Approximate values from a learned model for real and hypothetical materials

non-crystalline Si46N19H35 (at.%, mass density 2.215 g cm⁻³) by ML-r²SCAN+rVV10 (remark: a learned potential made the glass) => E 93 GPa
non-crystalline (La2O3)0.472(Nb2O5)0.415(SiO2)0.113 by ML-r²SCAN+rVV10 (remark: a learned potential made the glass) => E 76 GPa
non-crystalline Sb19P35Te46 by ML-r²SCAN+rVV10 (remark: a learned potential made the glass) => E 23.1 GPa
non-crystalline Ta44La24Se32 by ML-r²SCAN+rVV10 (remark: a learned potential made the glass) => E 70 GPa
non-crystalline (Al2O3)0.361(TiO2)0.395(SiO2)0.245 by ML-r²SCAN+rVV10 (remark: a learned potential made the glass) => E 123 GPa
non-crystalline Si43C41H16 (at.%, mass density 2.052 g cm⁻³) by ML-r²SCAN+rVV10 (remark: a learned potential made the glass) => E 131 GPa
non-crystalline Hf0.58Y0.31Si0.11O1.632N0.142 by ML-r²SCAN+rVV10 (remark: a learned potential made the glass) => E 130 GPa
amorphous Zr56Y37Fe7 oxide by ML-r²SCAN+rVV10 (remark: a learned potential made the glass) => E 127 GPa
non-crystalline (TeO2)0.508(GeO2)0.232(Bi2O3)0.105(SiO2)0.155 by ML-r²SCAN+rVV10 (remark: a learned potential made the glass) => E 49.3 GPa
non-crystalline (Ta2O5)0.399(TeO2)0.601 by ML-r²SCAN+rVV10 (remark: a learned potential made the glass) => E 69 GPa
non-crystalline Si0.77Sr0.23O0.691N0.719 by ML-r²SCAN+rVV10 (remark: a learned potential made the glass) => E 115 GPa
amorphous Ni26W55B19 by ML-DFT (r2SCAN) (remark: a learned potential made the glass; the modulus is about 15% above a fully relaxed glass's) => E 226 GPa
non-crystalline (Nb2O5)0.504(SiO2)0.286(TeO2)0.211 by ML-r²SCAN+rVV10 (remark: a learned potential made the glass) => E 62 GPa
amorphous Al37Zr35Hf28 oxide by ML-r²SCAN+rVV10 (remark: a learned potential made the glass) => E 147 GPa
non-crystalline Si0.84B0.16O0.695N0.816 by ML-r²SCAN+rVV10 (remark: a learned potential made the glass) => E 155 GPa
non-crystalline (ZrO2)0.71(P2O5)0.232(Al2O3)0.058 by ML-r²SCAN+rVV10 (remark: a learned potential made the glass) => E 90 GPa
a-Ta76Ca12P12 by ML-DFT (r2SCAN) (remark: a learned potential made the glass; the modulus is about 15% above a fully relaxed glass's) => E 109 GPa
non-crystalline (HfO2)0.77(MgO)0.23 by ML-r²SCAN+rVV10 (remark: a learned potential made the glass) => E 148 GPa
amorphous Nb75Si21Se4 oxide by ML-r²SCAN+rVV10 (remark: a learned potential made the glass) => E 61 GPa
non-crystalline Hf22Ge45Te3Se30 by ML-r²SCAN+rVV10 (remark: a learned potential made the glass) => E 60 GPa
non-crystalline Ti0.51Al0.49O0.159N1.064 by ML-r²SCAN+rVV10 (remark: a learned potential made the glass) => E 190 GPa
non-crystalline Ge33Te46S21 by ML-r²SCAN+rVV10 (remark: a learned potential made the glass) => E 21.4 GPa
amorphous Al70Hf13Si9La8 oxynitride with 77% N by ML-r²SCAN+rVV10 (remark: a learned potential made the glass) => E 187 GPa
non-crystalline Nb30Ge61As9 by ML-r²SCAN+rVV10 (remark: a learned potential made the glass) => E 99 GPa